Calculated results with some random noise added

We ran approximate hybrid DFT (HSE06) on C on O's site next to La on Hf's site in monoclinic HfO2 (P21/c) (remark: the host may rearrange around C_O–La_Hf(+5); C_O–La_Hf(+5) may not be converged; the host may rearrange around C_O(+6); C_O(+6) may not be converged) and found that its association energy (> 0 is attractive) for C_{O}^+6 + La_{Hf}^-1 ⇌ (C_{O}-La_{Hf})^+5 is 1.95 eV.